Formula, Space group, Method, Result
F10 O1 Rb2 Sb2, #14, ML-DFT-r2SCAN, valence-band hole effective mass 38 mₑ
Cu2CdSiTe4, I-42m, "ML-HSE06 with spin-orbit coupling where it matters, averaged at 300 K, over all directions", average effective mass of holes with the HSE06 hybrid functional 0.43 mₑ
Cr1 Ga1 O4 Pb1, #62, ML-r2SCAN+U, valence-band hole effective mass 2.46 mₑ
Hg1 O6 Rb2 Se2, #166, ML-DFT-r2SCAN, valence-band hole effective mass 6.3 mₑ
Cs1 Cu1 Fe1 S2, #119, ML-DFT-r2SCAN, valence-band hole effective mass 2.12 mₑ
O7 Sb1 Ti2, #4, ML-r2SCAN+U, valence-band hole effective mass 5.0 mₑ
C4H8HfO8, #14, ML-r2SCAN+rVV10, valence-band hole effective mass 8.8 mₑ
Al4 La4 O15 Sn1 Sr1, #65, ML-DFT-r2SCAN, valence-band hole effective mass 1.82 mₑ
Cl6 Cu5 Li1, #156, ML-r2SCAN+rVV10, valence-band hole effective mass 3.3 mₑ
Sr2CoTaO6, P21/c, ML-r2SCAN+U, valence-band hole effective mass 4.5 mₑ
F2 In2 S1 Se1, #15, ML-DFT-r2SCAN, valence-band hole effective mass 1.18 mₑ
Mg1 Mo8 O28 Zn3, #162, ML-DFT-r2SCAN, valence-band hole effective mass 7.3 mₑ
Bi2 Pb2 S3 Se2, #164, ML-r2SCAN+rVV10, valence-band hole effective mass 0.35 mₑ
ZnCdGa4Se8, P-3c1, ML-r2SCAN+rVV10, valence-band hole effective mass 1.34 mₑ
F4 Sn1 Zn1, #129, ML-r2SCAN+rVV10, valence-band hole effective mass 2.01 mₑ
Cl2 Dy1 F2 La2 Nd1 O4, #14, ML-DFT-r2SCAN, valence-band hole effective mass 2.90 mₑ
LiNa3Mo2O8, P63mc, ML-DFT-r2SCAN, valence-band hole effective mass 9.4 mₑ
In1 S3 Y1, #62, "ML-r2SCAN+rVV10, averaged at 300 K", ⟨m_h*⟩ 1.11 mₑ
Bi1 Cs4 Fe3 O8, #166, ML-DFT-r2SCAN, valence-band hole effective mass 4.1 mₑ
Ga4SnSb2Se, I-42m, ML-r2SCAN+rVV10, valence-band hole effective mass 0.33 mₑ
CsCuBF6, Cmcm, ML-DFT-r2SCAN, valence-band hole effective mass 14.6 mₑ
Mo1 Nb4 O13, #1, ML-r2SCAN+U, valence-band hole effective mass 5.0 mₑ
Be1 Fr2 Se2, #72, ML-DFT-r2SCAN, valence-band hole effective mass 1.67 mₑ
Ag1 Bi1 F4, #15, ML-r2SCAN+rVV10, valence-band hole effective mass 9.2 mₑ
Br1 F2 Rb1 Sn1, #8, ML-r2SCAN+rVV10, valence-band hole effective mass 1.75 mₑ
Gd2 Mo4 O15, #2, ML-DFT-r2SCAN, valence-band hole effective mass 18.2 mₑ
Al1 O24 P6 Ta3, #1, ML-r2SCAN+U, valence-band hole effective mass 12.9 mₑ
Ba1 Hf4 Mn1 Ni1 O12 Zn1, #1, ML-r2SCAN+U, valence-band hole effective mass 16.6 mₑ
Mn1 Nb1 O6 Pb1 Sr1, #119, ML-r2SCAN+U, valence-band hole effective mass 1.12 mₑ
YBi2TaO7, Pc, ML-DFT-r2SCAN, valence-band hole effective mass 3.05 mₑ
vanadium pentoxide, #1, "ML-r2SCAN, averaged at 300 K, over all directions", ⟨m_h*⟩ 4.0 mₑ
O5 Pd1 Ra1 Y2, #127, ML-DFT-r2SCAN, valence-band hole effective mass 3.3 mₑ